Machine-learning estimates for known or invented materials.

Ca2ZnMnO2S2 (P3m1) by ML-r²SCAN → modulus of rigidity (G) 35 GPa
CaNi2Si (R-3m) by ML-r²SCAN → intraband plasma frequency 5.8 eV
Nb2Al9Cu6As3O26 (P21) by ML-r²SCAN → bulk modulus B_0 139 GPa
Bi(0001) on a C49-structured TiSi2(010) substrate by ML-r2SCAN+rVV10 (remark: this method failed a lab check) → work of interfacial separation per unit area 0.8 J m-2
ordered Cs0.5K0.5TlBr4 (I-4) by ML-r2SCAN+rVV10 → electron effective mass 0.6 m_0
Ca2Ti3Sn4Ir3Pd (R3m) by ML-r²SCAN → bulk modulus B_0 112 GPa
Zr2MnSe (R3m), (10-17) surface by ML-r²SCAN → adsorption energy of OH calculated with the r²SCAN functional -2.4 eV
(22-1)-oriented ZrMn6Fe6 surface (Cm) by ML-RPBE → RPBE-calculated hydrogen adsorption energy ΔE_H* -0.7 eV
CoSi2 contact to α-Ga2O3(0001) by ML-r²SCAN → interfacial energy per unit area (γ_int) -0.4 J m-2
amorphous P40Al23B20Zr17 oxynitride with 45% N by ML-r2SCAN+rVV10 (remark: a learned potential made the glass) → Young modulus 124 GPa
BaEu2ZnO5 (Pnma), Eu vacancy by ML-HSE06 (remark: further charges may be stable) → (0/-) thermodynamic transition level above the valence band edge 1.1 eV
a-Ti0.7Ge0.3O2 in contact with SiGe3 by ML-r2SCAN with hybrid band edges (remark: a learned potential made the glass; this method failed a lab check) → conduction band offset (CBO, Ti0.7Ge0.3O2 minus SiGe3) 1.1 eV